Estimated by a model fitted to DFT

- monoclinic HfO2, Be_Hf-O_i complex: ML-HSE06 (remark: shallow levels aren't counted) transition level above valence band (-1/-2) 1.97 eV
- 2H-MoS2 in P63/mmc, one Mn atom in an interstitial position and the Hf_Mo substitutional defect side by side: estimated HSE06 energy lowering upon pairing, Hf_Mo(-2) + Mn_i(+2) → Hf_Mo–Mn_i(0) 1.97 eV
- InGaZnO4 in P2/m, Ga_Zn-Ta_In complex, an ordered alloy: surrogate HSE06 fixed-charge binding energy (q = +3) -0.55 eV
- 4H-SiC, single Ag atom replacing C in the first coordination shell of an extra Na atom between lattice sites: surrogate HSE06 (remark: shallow levels aren't counted) 0/-1 ionization level above the VBM 1.72 eV
- diamond-cubic Ge in Fd-3m, Be_i defect and an extra O atom between lattice sites side by side: ML-estimated HSE06 energy gain upon Be_i(0) + O_i(0) → Be_i–O_i(0) 0.67 eV
- zinc-blende GaAs in F-43m, gallium vacancy next to a manganese atom at an interstitial site: ML-estimated HSE06 binding energy (positive if they attract) (v_Ga(-3) + Mn_i(+1) → v_Ga–Mn_i(-2)) 1.96 eV
- rutile GeO2, nearest-neighbour configuration of the C-on-O substitution and a vacancy left by a missing O atom: ML-estimated HSE06 binding energy (positive if they attract) (C_O(-1) + v_O(+2) → C_O–v_O(+1)) 1.64 eV
- 2H-AlN, Zr on the Al sublattice next to the Cr interstitial: surrogate HSE06 (remark: shallow levels aren't counted) position of the +3/+2 level above the VBM 1.17 eV
- Ti in P63/mmc, Se(Ti) diffusing via V(Ti), hcp: ML-r2SCAN migration barrier 1.01 eV
- zinc-blende GaP, interstitially diffusing Ta, q = +1: estimated HSE06 migration barrier 1.68 eV
- rhombohedral LaAlO3, S on the O sublattice and Y at a site normally held by La on neighbouring sites: surrogate HSE06 binding energy (positive if they attract) (between neutral defects) 0.15 eV
- anatase TiO2, Ti vacancy beside C replacing a Ti atom: ML-HSE06 (remark: shallow levels aren't counted) +1/0 level, VBM-referenced 0.87 eV
- bulk 2H-WSe2, 1NN complex of the Al_W substitutional defect with the Nb-on-W substitution: ML-estimated HSE06 pair binding energy at total charge 0 0.26 eV
- bixbyite In2O3 in Ia-3, complex of beryllium replacing an indium atom and silicon on the indium site: surrogate HSE06 binding energy (positive if they attract) (Fermi level at the conduction band's bottom) 0.64 eV
- β-Ga2O3, S_O-Y_Ga complex: ML-estimated HSE06 binding energy evaluated at the host's own trapped hole's level 0.05 eV
- ZrSiO4 in I41/amd, nearest-neighbor pair of substitutional N on the O sublattice and Hf at a Zr site: ML-HSE06 (remark: shallow levels aren't counted) ε(+1/0) referenced to the valence band edge 1.55 eV
- GaSb (gallium(III) antimonide), interstitial vanadium next to a Hf atom occupying a Ga lattice site: ML-DFT-HSE06 pair binding energy for Hf(Ga)⁺ + vanadium(i)⁺ -> (Hf(Ga)-vanadium(i))²⁺ (positive = bound) -0.03 eV
- A-La2O3, Sr-on-La substitution paired with In on the La sublattice at nearest-neighbour distance: estimated HSE06 (remark: shallow levels aren't counted) ε(+1/0) measured down from the conduction band edge 4.72 eV
- NiSi2 in Fm-3m, interstitially diffusing H, fluorite-type: ML-estimated r2SCAN diffusion barrier 0.41 eV
- monoclinic ZrO2, N in interstitial configuration carrying total charge -1: estimated HSE06 migration barrier 2.14 eV
- c-Si, substitutional silver dopant paired with a vanadium interstitial: surrogate HSE06 binding energy (positive if they attract) (Ag_Si(0) + vanadium_i(+2) → Ag_Si–vanadium_i(+2)) 1.06 eV
- cubic Y2O3 in Ia-3, Ga on the Y site next to interstitial Co: surrogate HSE06 defect-pair binding energy for Ga_Y(0) + Co_i(0) → Ga_Y–Co_i(0) 0.69 eV
- wurtzite GaN in P63mc, H_i-Ni_i pair: ML-predicted HSE06 defect-pair binding energy for H_i(+1) + Ni_i(+1) → H_i–Ni_i(+2) -0.34 eV
- SrTiO3, interstitially diffusing I [+1], tetragonal: surrogate r2SCAN diffusion barrier 1.36 eV
- rock-salt MgO, Ti substituting for Mg with the Cu interstitial as its nearest neighbour: ML-estimated HSE06 binding energy with the Fermi level at the valence band's top -1.81 eV
- corundum (Al2O3), interstitial Co atom directly beside the Fe-on-Al substitution: ML-HSE06 (remark: shallow levels aren't counted) energy of the 0/-1 transition above the valence band top 6.63 eV
- 2H-WS2, Y_W substitution beside Ca on the W site: surrogate HSE06 binding energy at E_F = the conduction band's bottom -1.4 eV
- hafnon (HfSiO4), substitutional Mg on the Si sublattice next to P substituting for Hf: ML-predicted HSE06 energy gain upon Mg_Si(-1) + P_Hf(+1) → Mg_Si–P_Hf(0) 1.52 eV
- ZnO, As interstitial, q = -1, wurtzite: surrogate HSE06 activation energy for migration 1.03 eV
- BAs in F-43m, +2 state of substitutional Ge on the B sublattice diffusing with a B vacancy, zinc-blende: estimated r2SCAN migration enthalpy 4.18 eV
- alpha-quartz SiO2, complex of Ca in place of one Si atom and F on the O site: ML-HSE06 binding energy for Ca_Si(+1) + F_O(+1) → Ca_Si–F_O(+2) 1.55 eV
- SiGe in F-43m, interstitial Al, q = -1, ordered zinc-blende: ML-estimated r2SCAN hopping barrier for long-range diffusion 1.06 eV